Machine-learning estimates, not calculations

formula & theory & remark & work of separation [J/m²] \\
\hline
Fm-3m PaN(111) on Pm-3m LaPb3(100) & ML-estimated r2SCAN+rVV10 & - & 2.17 \\
Er(10$\bar{1}$1)/MgCl$_2$(0001) junction & ML-estimated r2SCAN+rVV10 & this method failed a lab check: work of separation & 0.39 \\
Cmcm TlI(111) on P-3m1 BaMg2P2(10-11) & ML-estimated r2SCAN+rVV10 & - & 0.44 \\
Ti$_3$SiC$_2$(0001)/LaH$_2$(111) junction & ML-estimated r2SCAN+rVV10 & - & 2.61 \\
IrO$_2$(101)/trigonal La$_2$O$_3$(0001) junction & ML-estimated r2SCAN+rVV10 & this method failed a lab check: work of separation & 1.83 \\
TaN(10$\bar{1}$1) [P$\bar{6}$m2]/Y$_2$C(0001) junction & ML-estimated r2SCAN+rVV10 & - & 2.55 \\
TiAl(101)/Y$_3$Ge$_4$(001) junction & ML-estimated r2SCAN+rVV10 & - & 2.4 \\
YMg(100)/PtGe$_2$(010) junction & ML-estimated r2SCAN+rVV10 & - & 3.13 \\
Pmn21 WTe2(001) on R-3m Sb2Te2Se(0001) & ML-estimated r2SCAN+rVV10 & this method failed a lab check: work of separation & 0.27 \\
Pt$_3$Sn(111)/LaInO$_3$(010) & ML-estimated r2SCAN+rVV10 & this method failed a lab check: a work of adhesion's change between two substrates & 1.95 \\
Mo$_3$Si(111)/MgAu(111) junction & ML-estimated r2SCAN+rVV10 & - & 2.86 \\
TiB$_2$(0001)/TlInS$_2$(0001) junction & ML-estimated r2SCAN+rVV10 & this method failed a lab check: work of separation & 1.08 \\
I4/mmm Ba2SnO4(001) on F-43m InSb(100) & ML-estimated r2SCAN+rVV10 & - & 0.55 \\
LaPd$_3$(100)/K(100) junction & ML-estimated r2SCAN+rVV10 & - & 1.35 \\
PrPt$_2$(110)/VH$_2$(111) junction & ML-estimated r2SCAN+rVV10 & - & 2.39 \\
BaSnO$_3$(110)/BaSrTi$_2$O$_6$(100) [perovskite (110)] junction & ML-estimated r2SCAN+rVV10 & - & 3.15 \\
PtCoO$_2$(0001)/TaTe$_2$(20$\bar{1}$) junction & ML-estimated r2SCAN+rVV10 & - & 2.53 \\
CsH(100)/Li$_3$Sb(110) junction & ML-estimated r2SCAN+rVV10 & - & 0.52 \\
RuAl(110)/B-terminated Ta$_2$B(001) & ML-estimated r2SCAN+rVV10 & this method has passed no lab check, and failed one on pairs that react & 4.66 \\
BaPd(010)/NiSi$_2$(111) junction & ML-estimated r2SCAN+rVV10 & - & 1.62 \\
Fm-3m Cu(100) on Pna21 ZnSiN2(100) & ML-estimated r2SCAN+rVV10 & this method failed a lab check: work of separation & 2.12 \\
ZrGe$_2$(010)/Pd$_7$Se$_4$(100) junction & ML-estimated r2SCAN+rVV10 & - & 2.87 \\
Ni$_3$Si(100)/TaSe$_3$(10$\bar{2}$) junction & ML-estimated r2SCAN+rVV10 & - & 2.36 \\
Fm-3m LaBi(100) on P63/mmc Ti2InN(10-10) & ML-estimated r2SCAN+rVV10 & - & 1.06 \\